formula & space group & case & method & remark & result \\
\hline
CoSi2(111) (Fm-3m)/AgScSe2(0001) (P-3m1) interface & - & - & ML-r2SCAN+rVV10 with HSE06 band edges & this method failed a lab check & electron barrier 1.21 eV \\
amorphous S75Sb25 & - & - & ML-r2SCAN+D3 & a learned potential made the glass & formation energy -0.06 eV/atom \\
monoclinic Ag7Ga4TlB4O16 & P21/c, No. 14 & - & ML-r2SCAN meta-GGA & - & formation energy -1.55 eV per atom \\
tetragonal SnO2 & P42/mnm, No. 136 & point defect H_i & an ML model of the study of a defect (r2SCAN, against HSE06's band edges) & further charges may be stable & defect's formation energy in mid-gap, under the growth that favours it -0.53 eV \\
tetragonal PaRb3Se8 & I-42m, No. 121 & point defect Mo_Pa & ML-HSE06 hybrid DFT & further charges may be stable & transition level above valence band (+1/0) 0.29 eV \\
CoSi2(111) (Fm-3m)/HgCdTe2(100) (P-4m2) [zincblende (110)] interface & - & - & ML-r2SCAN+rVV10 with HSE06 band edges & this method failed a lab check & electron barrier -0.31 eV \\
amorphous Si₀.₅₇Zr₀.₃₇La₀.₀₆OxNy (N/(N+O) = 0.12) & - & - & ML-r2SCAN meta-GGA & a learned potential made the glass & static dielectric constant 11.0 \\
Y16CuW7O48 & P1 & - & ML-r2SCAN meta-GGA & without LO-TO splitting & highest zone-center phonon 886 cm⁻¹ \\
tetragonal BeLa2C2 & I4/mmm, No. 139 & (110) surface & ML-r2SCAN+rVV10 & - & work function 2.71 eV \\
monoclinic Zn15SrS16 & P21, No. 4 & - & ML-r2SCAN meta-GGA & - & hole mass 1.42 m_e \\
monoclinic TaGaO4 & P2/c, No. 13 & point defect Ta_Ga & ML-DD-RSH-CAM & further charges may be stable & transition level above valence band (0/-1) 5.80 eV \\
hexagonal RhMg2Ge & P63/mmc, No. 194 & - & ML-r2SCAN meta-GGA & - & formation energy -0.54 eV per atom \\
bilayer CrTeCl & - & - & ML-r2SCAN+rVV10 & this method failed a lab check & work of separation 0.253 J/m² \\
monoclinic HgZn8Ti3O15 & Cc, No. 9 & - & ML-r2SCAN meta-GGA & without LO-TO splitting & highest zone-center phonon 728 cm⁻¹ \\
a-SiO2/a-HfO2 interface with Cs–Na oxide interlayer (cation ratio 75:25) & - & - & ML-r2SCAN meta-GGA & a learned potential made the glass; this method failed a lab check; the HfO2 is largely crystalline & threshold shift -2.174 V \\
amorphous S51Te20Si15As14 & - & - & ML-r2SCAN+D3 & a learned potential made the glass & predicted gap without tail states 1.71 eV \\
Pd7Se2(001) (P21/c)/TiO2(112) (I41/amd) interface & - & - & ML-r2SCAN+rVV10 with HSE06 band edges & this method failed a lab check & electron barrier 0.30 eV \\
lithium in iridium at 900 K & - & - & ML-r2SCAN meta-GGA & - & free energy of segregation to grain boundaries -0.34 eV \\
tetragonal Sb6Pb4C3O27 & I4, No. 79 & - & ML-r2SCAN meta-GGA & - & formation energy -1.36 eV per atom \\
Cu3ScIr2O6 & P63/mcm & - & ML-r2SCANh & - & static dielectric constant 10.3 \\
film of CuAl2(101) (I4/mcm) on PtSi(011) (Pnma) & - & - & ML-r2SCAN+rVV10 & this method failed a lab check & work of separation 2.32 J/m² \\
HfZr3Nb2Ni12 & Pnn2 & - & ML-r2SCAN meta-GGA & - & predicted band gap 0.00 eV \\
monoclinic MnSb2F8 & C2/m, No. 12 & - & ML-r2SCAN+U & - & electron effective mass 1.23 electron masses \\
AlInP2(112) (P-4m2) [zincblende (110)] on Cs2SnCl6(110) (Fm-3m) & - & - & ML-r2SCAN+rVV10 with HSE06 band edges & - & valence offset (film less substrate) 2.86 eV \\
In0.1875Al0.8125As0.8125P0.1875–In0.3125Al0.5625Ga0.125P heterointerface (substrate: GaAs(001)) & - & - & ML-HSE06 with spin–orbit coupling & this method failed a lab check & electron barrier from the first layer into the second -0.11 eV \\
ML ZrS3 supported on TiSe2 & - & - & ML-r2SCAN+rVV10 & - & unrelaxed work of separation 0.28 J/m² \\
tetragonal Mn2MgO4 & - & point defect v_O^{0}, oxygen chemical potential at its upper limit & ML-r2SCAN+U & - & formation energy 4.38 eV \\
amorphous Ge36As35Te29 & - & - & ML-r2SCAN meta-GGA & a learned potential made the glass & static dielectric constant 23.6 \\
orthorhombic IrMo5Y6 & Immm, No. 71 & - & ML-r2SCAN+rVV10 & - & formation energy 0.06 eV per atom \\
amorphous Hf0.78La0.22O1.62N0.18 & - & - & ML-r2SCAN+rVV10 & a learned potential made the glass & formation energy -3.54 eV/atom \\
Zr2FeRu3 & P63/mmc & (10-10) surface & ML-r2SCAN meta-GGA & - & work function 3.83 eV \\
crystalline Ti3HfN4/amorphous ZrO2 stack & - & - & ML-r2SCAN meta-GGA & a learned potential made the glass; this method failed a lab check & effective work function 3.60 eV \\